# Approximate values from a learned model for known or invented materials (not simulated directly)

We ran ML-r2SCAN+rVV10 on Cd(0001) deposited on HfGeO₄(001) (remark: this method failed a lab check) and found that its W_sep is 0.45 J m⁻².